Approximate values from a learned model for real and hypothetical materials (not first-principles results)

Within ML-r2SCAN+rVV10, amorphous barium zirconium oxynitride (Ba0.6Zr0.4O1.2N0.133) (remark: a learned potential made the glass) is found to have a formation energy of -3.1 eV/atom.

Within ML-r2SCAN and HSE06, Na3Tb(HfO3)3 (Ama2, No. 40) is found to have a static dielectric constant of 21.

Within ML-HSE06+SOC, the junction between gallium arsenide and In0.875Ga0.125As grown on InP(001) (remark: this method failed a lab check) is found to have an electron barrier from the first layer into the second of -0.4 eV.

Within ML-r²SCAN, Ti6Nb2Ga3Cu2Ge15 (I4/mmm, No. 139) is found to have a shear modulus of 89 GPa.